Machine-learning estimates, not calculations

With ML-HSE06, we obtain for the W_Hf-Li_i pair in monoclinic HfO2 (space group P21/c) a stabilization energy of the pair in W_Hf(+2) + Li_i(+1) → W_Hf–Li_i(+3) of -0.2 eV.

With ML-predicted HSE06, we obtain for a complex of Au at a Si site and P in place of one C atom in 4H-SiC a binding energy for all-neutral constituents of 3.43 eV.